Machine-learning estimates, not calculations

crystal & theory & remark & work of separation [J/m2] \\
\hline
Fd-3m LuIr2(100) on R-3m LiRhO2(0001) & ML-predicted r²SCAN+rVV10 & this method failed a lab check: work of separation & 2.18 \\
Re (0001)/TiSi-ended Mn5Si3-structured Ti5Si3 (10−11) stack & ML-predicted r²SCAN+rVV10 & this method has passed no lab check, and failed one on pairs that react & 3.97 \\
TaN (11-20) [P-62m] on hexagonal Ti3Se4 (10-10) & ML-predicted r²SCAN+rVV10 & - & 1.89 \\
P21/m ZrTe3(001) on C2/m HgCdO2(11-1) & ML-predicted r²SCAN+rVV10 & this method failed a lab check: work of separation & 0.44 \\
hexagonal Zr (0001) on orthorhombic Nb2B3 (010) & ML-predicted r²SCAN+rVV10 & - & 4.19 \\
tetragonal FePt (001) on hexagonal Cr2AlC (0001) & ML-predicted r²SCAN+rVV10 & - & 5.92 \\
fluorite-type PrH2 (110) on rhombohedral LiPb (11-20) & ML-predicted r²SCAN+rVV10 & - & 0.94 \\
orthorhombic Si2N2O (110) on cubic Ca3SnO (110) & ML-predicted r²SCAN+rVV10 & - & 2.09 \\
Sr(001) on S-ended Ti2SC(0001) (211 MAX structure) & ML-predicted r²SCAN+rVV10 & this method has passed no lab check, and failed one on pairs that react & 2.29 \\
TiAl (101)/rutile-structured IrO2 (110) stack & ML-predicted r²SCAN+rVV10 & this method has passed no lab check, and failed one on pairs that react & 4.64 \\
SiO2 (101) [P41212] on rhombohedral AlF3 (0001) & ML-predicted r²SCAN+rVV10 & - & 2.61 \\
orthorhombic Cu3Sn (100) on cubic MgAl2O4 (100) & ML-predicted r²SCAN+rVV10 & this method failed a lab check: work of separation & 1.14 \\
hexagonal LaGa2 (0001) on bcc Li (110) & ML-predicted r²SCAN+rVV10 & - & 1.93 \\
cubic Ge (110) on rhombohedral KYS2 (0001) & ML-predicted r²SCAN+rVV10 & - & 0.25 \\
L10 MnPt (101) on orthorhombic RuB2 (100) & ML-predicted r²SCAN+rVV10 & - & 3.62 \\
P63/mmc Nd(0001) on R-3m Bi2Se3(0001) & ML-predicted r²SCAN+rVV10 & this method failed a lab check: work of separation & 1.94 \\